Crystal & Symmetry & Case & Functional & Remark & Result \\
\hline
film of HfRh on CdTe(001) & - & - & ML-r2SCAN with HSE06 band edges & this method failed a lab check & barrier height Φ$_{Bn}$ 0.33 eV \\
RbGd$_{2}$AgS$_{4}$(100) surface & No. 63 & from the bulk band edges & ML-HSE06 hybrid DFT & - & VBM depth below vacuum 5.14 eV \\
a-Al$_{0.63}$Si$_{0.37}$O$_{0.91}$N$_{0.51}$ & - & - & ML-r2SCAN meta-GGA & a learned potential made the glass & predicted bandgap energy with band tails included 3.31 eV \\
KSr$_{2}$O(AsO$_{4}$) & No. 140 & (112) surface plane & ML-r2SCAN meta-GGA & - & VBM depth below vacuum 3.03 eV \\
Ca2HfO2Te2 & C2/m & - & ML-r2SCAN meta-GGA & - & low-frequency dielectric constant 20.9 \\
LiVFeCu$_{3}$Se$_{4}$ & No. 156 & - & ML-r2SCAN meta-GGA & - & plasma frequency ω$_{p}$ 0.54 eV \\
AgMg6O7 & R-3 & - & ML-r2SCAN+U & - & predicted band gap 0.41 eV \\
OsF$_{3}$ & No. 193 & - & ML-r2SCAN+rVV10 & - & predicted band gap 0.00 eV \\
ordered InAs$_{0.25}$P$_{0.75}$(110) surface & No. 215 & from the bulk band edges & ML-r2SCAN meta-GGA & - & VBM depth below vacuum 5.32 eV \\
RaReH$_{9}$ & No. 194 & - & ML-r2SCAN meta-GGA & - & predicted band gap 4.57 eV \\
Cs$_{3}$Na$_{3}$GdIn$_{6}$SI$_{25}$ & No. 160 & - & an ML model of an optimally tuned hybrid with spin-orbit coupling & - & predicted band gap 3.34 eV \\
Hf31Ag7Te2C23 & P63/mmc & - & ML-HSE06 hybrid DFT & - & predicted band gap 0.00 eV \\